Estimated by a model fitted to DFT

* α-quartz SiO₂, Kᵢ–Cd_Si complex: ML-predicted DFT-HSE06 E_bind for n-type limit, EF = Ec (energy released on pairing) 0.18 eV
* 3C-SiC (F-43m), Be on Si's site next to S on C's site: ML-estimated DFT-HSE06 E_bind for neutral pair from neutral constituents (energy released on pairing) 5.94 eV
* Si, interstitial iron atom next to a substitutional vanadium impurity: ML-predicted DFT-HSE06 E_bind for neutral pair from neutral constituents (energy released on pairing) 0.78 eV
* β-Ga2O3 (C2/m), La on Ga's site next to interstitial F: ML-predicted DFT-HSE06 E_bind for n-type limit, EF = Ec (energy released on pairing) 0.74 eV
* baddeleyite-type HfO₂, W_Hf–Ti_Hf complex: ML-predicted DFT-HSE06 E_bind for neutral pair from neutral constituents (energy released on pairing) 0.12 eV
* HfSiO4 (I41/amd), interstitial Mn next to interstitial Na: ML-estimated DFT-HSE06 E_bind for Mnᵢ[4+] + Naᵢ[+] → (Mnᵢ-Naᵢ)[5+] (energy released on pairing) -1.23 eV
* zinc-blende ZnSe (F-43m), Si on Se's site next to Si on Zn's site: ML-estimated DFT-HSE06 E_bind for Si_Se[2−] + Si_Zn[2+] → (Si_Se-Si_Zn)[0] (energy released on pairing) 2.36 eV
* monoclinic ZrO2 (P21/c), Hf on Zr's site next to In on Zr's site: ML-estimated DFT-HSE06 E_bind for Hf_Zr[0] + In_Zr[−] → (Hf_Zr-In_Zr)[−] (energy released on pairing) 0.01 eV
* beta-Si₃N₄, Liᵢ–B_Si complex: estimated DFT-HSE06 E_bind for B_Si[−] + Liᵢ[−] → (B_Si-Liᵢ)[2−] (energy released on pairing) -0.12 eV
* α-quartz GeO₂, P_Ge–C_O complex: surrogate DFT-HSE06 E_bind for C_O[2+] + P_Ge[+] → (C_O-P_Ge)[3+] (energy released on pairing) -0.98 eV
* GaAs, Zn_Ga–Na_Ga complex: ML-DFT-HSE06 E_bind for EF = Ev + Eg/2 (energy released on pairing) -0.52 eV
* InP, Liᵢ–Ti_In complex: surrogate DFT-HSE06 E_bind for EF = Ev + Eg/2 (energy released on pairing) -0.32 eV
* GaN, Feᵢ–Al_Ga complex: surrogate DFT-HSE06 E_bind for Al_Ga[0] + Feᵢ[2+] → (Al_Ga-Feᵢ)[2+] (energy released on pairing) 0.04 eV
* diamond (C), S_C–Ga_C complex: estimated DFT-HSE06 E_bind for neutral pair from neutral constituents (energy released on pairing) 4.12 eV
* ceria (CeO2) (Fm-3m), Zn on Ce's site next to interstitial N: ML-DFT-HSE06 E_bind for Zn_Ce[0] + Nᵢ[3+] → (Zn_Ce-Nᵢ)[3+] (energy released on pairing) 2.84 eV
* 2H-WS2 (P63/mmc), Na on W's site next to Nb on W's site: ML-predicted DFT-HSE06 E_bind for Na_W[2−] + Nb_W[−] → (Na_W-Nb_W)[3−] (energy released on pairing) -0.77 eV